K$_{2}$BeSiS$_{4}$ (I$\bar{4}$) was studied in ML-r²SCAN, where its r2SCAN gap without the coupling equals 3.93 eV.
Within ML-r²SCAN, ZnSbF5 (Cc) is found to have a r2SCAN gap without the coupling of 4.64 eV.
Within ML-r²SCAN, MgAl$_{2}$SiP$_{4}$ (P$\bar{4}$2m) is found to have a r2SCAN gap without the coupling of 1.61 eV.
Na$_{2}$BaSr$_{2}$Sn$_{2}$ (P2$_{1}$/c) was studied in ML-r²SCAN, where its r2SCAN gap without the coupling equals 0.48 eV.
Zr$_{9}$Ti$_{3}$Co$_{16}$O$_{48}$ (P1) was studied in ML-r²SCAN, where its r2SCAN gap without the coupling equals 1.26 eV.
Within ML-r²SCAN, Sn$_{2}$(TeO$_{4}$)$_{3}$ (R$\bar{3}$) is found to have a r2SCAN gap without the coupling of 2.19 eV.
LiScV$_{4}$O$_{12}$ (C2/c) was studied in ML-r²SCAN, where its r2SCAN gap without the coupling equals 3.09 eV.
Within ML-r²SCAN, Rb$_{2}$(SeH)Br (P2$_{1}$/m) is found to have a r2SCAN gap without the coupling of 3.51 eV.
Sb$_{3}$C$_{4}$NF$_{28}$ (Pc) was studied in ML-r²SCAN, where its r2SCAN gap without the coupling equals 5.07 eV.
Rb$_{2}$Sr$_{2}$C$_{3}$F$_{9}$ (C2) was studied in ML-r²SCAN, where its r2SCAN gap without the coupling equals 2.83 eV.
Within ML-r²SCAN, Sr$_{3}$Al$_{3}$Pb$_{2}$F$_{19}$ (C2) is found to have a r2SCAN gap without the coupling of 6.35 eV.
Within ML-r²SCAN, KCaAlF$_{6}$ (Imma) is found to have a r2SCAN gap without the coupling of 7.77 eV.
Na$_{5}$AgCl$_{6}$ (C2/m) was studied in ML-r²SCAN, where its r2SCAN gap without the coupling equals 3.98 eV.
Nb$_{3}$SBr$_{7}$ (P3m1) was studied in ML-r²SCAN, where its r2SCAN gap without the coupling equals 0.96 eV.
Within ML-r²SCAN, HfIn2Cl4F2 (P63mc) is found to have a r2SCAN gap without the coupling of 3.39 eV.
TeH$_{8}$SBr$_{2}$O$_{8}$ (P4/nmm) was studied in ML-r²SCAN, where its r2SCAN gap without the coupling equals 3.49 eV.
Within ML-r²SCAN, Fe2CrO6 (I-42m) is found to have a r2SCAN gap without the coupling of 1.34 eV.
Within ML-r²SCAN, RaSnF₆ (P2₁/c, No. 14) is found to have a r2SCAN gap without the coupling of 6.16 eV.
Fe4As5Te3 (P1) was studied in ML-r²SCAN, where its r2SCAN gap without the coupling equals 0.36 eV.
MgAgScF$_{6}$ (P$\bar{3}$1c) was studied in ML-r²SCAN, where its r2SCAN gap without the coupling equals 3.64 eV.
Within ML-r²SCAN, Dy2ZnS4 (Pnma) (remark: 4f levels left out) is found to have a r2SCAN gap without the coupling of 2.75 eV.
Within ML-r²SCAN, Y$_{2}$InGaS$_{5}$ (Cmc2$_{1}$) is found to have a r2SCAN gap without the coupling of 1.19 eV.
O$_{6}$H$_{5}$ClN$_{2}$ (P2$_{1}$/c) was studied in ML-r²SCAN, where its r2SCAN gap without the coupling equals 4.84 eV.
Cs2Ag3Br5 (C2/m) was studied in ML-r²SCAN, where its r2SCAN gap without the coupling equals 2.36 eV.
C$_{16}$H$_{15}$N (P2$_{1}$) was studied in ML-r²SCAN, where its r2SCAN gap without the coupling equals 3.02 eV.
Li$_{3}$SbO$_{4}$ (I$\bar{4}$3m) was studied in ML-r²SCAN, where its r2SCAN gap without the coupling equals 4.03 eV.
Within ML-r²SCAN, LaY7Ag8Sn8Te24 (P21) is found to have a r2SCAN gap without the coupling of 0.82 eV.
K$_{3}$Tl$_{2}$InO$_{6}$ (C2/m) was studied in ML-r²SCAN, where its r2SCAN gap without the coupling equals 1.63 eV.
BaThVPO8 (P31) was studied in ML-r²SCAN, where its r2SCAN gap without the coupling equals 3.10 eV.
Within ML-r²SCAN, AgAuO$_{2}$ (Cmcm) is found to have a r2SCAN gap without the coupling of 0.55 eV.
La$_{3}$HgGaSe$_{7}$ (Pc) was studied in ML-r²SCAN, where its r2SCAN gap without the coupling equals 1.76 eV.
C$_{14}$H$_{18}$ClNO$_{3}$ (P$\bar{1}$) was studied in ML-r²SCAN, where its r2SCAN gap without the coupling equals 3.05 eV.